* cubic ScN (100) on tetragonal Cu₂HgSiTe₄ (110): ML-r²SCAN+rVV10 with HSE06 band edges band offset VBM(ScN) − VBM(Cu₂HgSiTe₄) -0.3 eV
* chalcopyrite CaGeN₂ (001) on tetragonal MgAs₄ (101): ML-r²SCAN+rVV10 with HSE06 band edges band offset VBM(CaGeN₂) − VBM(MgAs₄) -0.9 eV
* cubic ScPdSb (110) on cubic AlP (110): ML-r²SCAN+rVV10 with HSE06 band edges band offset VBM(ScPdSb) − VBM(AlP) 1.7 eV
* hexagonal Li₃As (0001) on tetragonal Na₂HgO₂ (001): ML-r²SCAN+rVV10 with HSE06 band edges band offset VBM(Li₃As) − VBM(Na₂HgO₂) 2.3 eV
* Ia-3 Gd2O3(110) on P42/mnm ZnF2(100): ML-r²SCAN+rVV10 with HSE06 band edges (remark: 4f levels left out) band offset VBM(Gd₂O₃) − VBM(ZnF₂) 2.1 eV
* rock-salt KH (100) on orthorhombic Sr₂Ta₂O₇ (010): ML-r²SCAN+rVV10 with HSE06 band edges band offset VBM(KH) − VBM(Sr₂Ta₂O₇) 2.2 eV
* hexagonal BaNiO₃ (101̄0) on trigonal La₂O₃ (0001): ML-r²SCAN+rVV10 with HSE06 band edges band offset VBM(BaNiO₃) − VBM(La₂O₃) -0.5 eV
* cubic InP (100) on tetragonal ZrO₂ (001): ML-r²SCAN+rVV10 with HSE06 band edges band offset VBM(InP) − VBM(ZrO₂) 3.8 eV
* P213 ZrOS(110) on F-43m AlP(110): ML-r²SCAN+rVV10 with HSE06 band edges band offset VBM(ZrOS) − VBM(AlP) -1.2 eV
* orthorhombic SrGd₂O₄ (001) on perovskite YCrO₃ (100): ML-r²SCAN+rVV10 with HSE06 band edges (remark: 4f levels left out) band offset VBM(SrGd₂O₄) − VBM(YCrO₃) -0.4 eV
* orthorhombic LaCrO₃ (110) on rhombohedral RbTbS₂ (0001): ML-r²SCAN+rVV10 with HSE06 band edges (remark: 4f levels left out) band offset VBM(LaCrO₃) − VBM(RbTbS₂) -2.1 eV
* P63/mmc BaAgP(10-10) on P4/nmm BiOF(001): ML-r²SCAN+rVV10 with HSE06 band edges band offset VBM(BaAgP) − VBM(BiOF) 4.0 eV
* trigonal ZrSe₂ (0001) on trigonal GeO₂ (101̄0): ML-r²SCAN+rVV10 with HSE06 band edges band offset VBM(ZrSe₂) − VBM(GeO₂) 3.6 eV
* layered antiperovskite Na₄OI₂ (001) on tetragonal ZnF₂ (101): ML-r²SCAN+rVV10 with HSE06 band edges band offset VBM(Na₄OI₂) − VBM(ZnF₂) 3.8 eV
* Fm-3m NaI(110) on Fm-3m LuN(100), fit 2: ML-r²SCAN+rVV10 with HSE06 band edges band offset VBM(NaI) − VBM(LuN) -2.1 eV
* P4/nmm PbBrF(001) on P-3m1 Cs2PtC2(10-10): ML-r²SCAN+rVV10 with HSE06 band edges band offset VBM(PbBrF) − VBM(Cs₂PtC₂) -3.6 eV
* R-3 ZnSnF6(11-20) on Fddd SrN6(011): ML-r²SCAN+rVV10 with HSE06 band edges band offset VBM(ZnSnF₆) − VBM(SrN₆) -3.6 eV
* cubic BaO (100) on tetragonal Pb₂ZrTiO₆ (110) [perovskite (100)]: ML-r²SCAN+rVV10 with HSE06 band edges band offset VBM(BaO) − VBM(Pb₂ZrTiO₆) -0.3 eV
* I4/mmm Bi2O2Se(112) on P-3m1 SnSe2(0001): ML-r²SCAN+rVV10 with HSE06 band edges band offset VBM(Bi₂O₂Se) − VBM(SnSe₂) 0.7 eV
* cubic LiI (110) on β-BaO₂H₂ (001), coincidence cell 2: ML-r²SCAN+rVV10 with HSE06 band edges band offset VBM(LiI) − VBM(BaO₂H₂) 1.4 eV
* orthorhombic TiP₂S₆ (110) on cubic C (111): ML-r²SCAN+rVV10 with HSE06 band edges band offset VBM(TiP₂S₆) − VBM(C) 0.4 eV
* Pm-3m K3AuO(110) on P-31m SrSb2O6(10-11): ML-r²SCAN+rVV10 with HSE06 band edges band offset VBM(K₃AuO) − VBM(SrSb₂O₆) 3.5 eV
* orthorhombic LaScO₃ (111) on monoclinic As₂Se₃ (010): ML-r²SCAN+rVV10 with HSE06 band edges band offset VBM(LaScO₃) − VBM(As₂Se₃) -1.6 eV
* cubic ZnSe (100) on cubic CdTe (110): ML-r²SCAN+rVV10 with HSE06 band edges band offset VBM(ZnSe) − VBM(CdTe) -0.4 eV